Output of a DFT surrogate for real and hypothetical materials:

Compound	Space group	Case	Theory	Remark	Result
PdV₂O₆	No. 53	-	ML-r2SCAN meta-GGA	without LO-TO splitting	highest Γ-point phonon frequency 961 1/cm
Ga₃Ni₂B₃(32-1)	No. 13	-	ML-r2SCAN meta-GGA	-	vacuum work function 4.68 eV
Mg₂Mo₃O₈	No. 160	-	ML-r2SCAN meta-GGA	-	effective mass of holes 7.5 mₑ
monoclinic CuAl(11-2)/orthorhombic BaMgF₄(010) interface	-	-	ML-r²SCAN+rVV10 with HSE06 band edges	this method failed a lab check	electron barrier height 2.21 eV
ZrNb₂Ni₃As₃	No. 123	-	ML-r2SCAN meta-GGA	-	predicted electronic band gap 0.00 eV
LiPd₄O₅	No. 131	-	ML-r²SCAN+U	-	plasma energy ħω_p 1.87 eV
NaMo₇N₁₂(0001)	No. 162	-	ML-r²SCAN+rVV10	-	vacuum work function 3.70 eV
Rb₄SnO₃	No. 9	W_Sn	ML-r²SCAN with HSE06 band edges	further charges may be stable	(1+/0) charge transition level above the VBM 2.10 eV
AgAlS₂ (silver aluminum sulfide)	No. 33	Sᵢ	ML-r²SCAN with HSE06 band edges	further charges may be stable	(1+/0) charge transition level above the VBM 0.66 eV
crystalline MoAlC₂/HfO₂ gate stack	-	-	ML-r2SCAN meta-GGA	a learned potential made the glass; this method failed a lab check	WF_eff 3.87 eV
cubic ZrC(100)/trigonal HfSe₂(0001) interface	-	-	ML-r²SCAN+rVV10 with HSE06 band edges	this method failed a lab check	electron barrier height 0.16 eV
a-Sb₀.₃₆Mg₀.₃₂Si₀.₃₂	-	-	ML-r2SCAN meta-GGA	a learned potential made the glass	dielectric constant κ (static) 18.8
single-layer GaSe/Os(10-10) interface	-	-	ML-r²SCAN+rVV10	-	unrelaxed interfacial cleavage energy 1.21 J/m^2
hexagonal GaN(11-20)/hexagonal NbN(10-10) junction	-	-	ML-r²SCAN+rVV10	this method failed a lab check	work of separation 1.50 J/m^2
Mg₂ZnTe₃	No. 9	Mg_Zn, growth conditions most conducive to defect formation	ML-r²SCAN with HSE06 band edges	further charges may be stable	formation energy for EF in the middle of the band gap -0.01 eV
cubic ZnS(111)A/hexagonal WSe₂(0001) junction	-	-	ML-r²SCAN+rVV10	this method failed a lab check	work of separation 0.38 J/m^2
Ni(001) on a ζ-Fe2N-structured Mo₂C(110) substrate	-	-	ML-r²SCAN+rVV10	this method failed a lab check	work of separation 4.41 J/m^2
cubic SrTl(110)/trigonal CaCd₂P₂(0001) interface	-	-	ML-r²SCAN+rVV10 with HSE06 band edges	this method failed a lab check	electron barrier height 0.87 eV
TlIn₇Sb₂₄S₄₈	No. 8	-	ML-HSE06+D3	-	predicted electronic band gap 1.77 eV
crystalline Mo₃CrC₄/ZrO₂ gate stack	-	-	ML-r2SCAN meta-GGA	a learned potential made the glass; this method failed a lab check	WF_eff 4.19 eV
LiMnInF₆	No. 9	-	ML-r²SCAN+U	-	predicted electronic band gap 2.77 eV
junction between Hg₀.₄₃₇₅Zn₀.₅₆₂₅S₀.₅Se₀.₅ and Si₀.₄₃₇₅Ge₀.₄₆₈₇₅Sn₀.₀₉₃₇₅, strained to InP (001)	-	-	ML-HSE06 + SOC	this method failed a lab check	valence band offset ΔEv (positive if lower in Si₀.₄₃₇₅Ge₀.₄₆₈₇₅Sn₀.₀₉₃₇₅) -1.00 eV
La₄Zn₅P	No. 11	neutral V_La, μ_La at the La-rich limit	ML-r2SCAN meta-GGA	-	defect formation enthalpy ΔHf 2.73 eV
Cr(110) on a FeSi-structured RhSi(001) substrate	-	-	ML-r²SCAN+rVV10	this method failed a lab check	work of separation 3.82 J/m^2
HoAmH₃F₃	No. 40	-	ML-HSE06 hybrid DFT	-	ε∞ 3.60
single-layer Bi₂Te₃/Rh(111) interface	-	-	ML-r²SCAN+rVV10	-	unrelaxed interfacial cleavage energy 1.89 J/m^2
PbSnSe₂	No. 205	-	ML-GW (G₀W₀@r²SCAN)	-	predicted electronic band gap 1.18 eV
a-Si₀.₆₈La₀.₂₇P₀.₀₅Ox	-	-	ML-r2SCAN meta-GGA	a learned potential made the glass	dielectric constant κ (static) 8.5
cubic Y₂O₃(110)/cubic BeS(110) heterostructure	-	-	ML-r²SCAN+rVV10 with HSE06 band edges	-	valence band offset ΔEv (positive if lower in BeS) -1.91 eV
single-layer Bi₂Se₃/HfSiS interface	-	-	ML-r²SCAN+rVV10 with HSE06 band edges	this method failed a lab check	electron barrier height -0.56 eV
KIn₃P₂Te₂	No. 115	-	ML-r2SCAN meta-GGA	-	predicted electronic band gap 0.65 eV
Fd-3m LiZn(111) on P42/mnm TiO2(110)	-	-	ML-r²SCAN+rVV10	this method failed a lab check	work of separation 1.43 J/m^2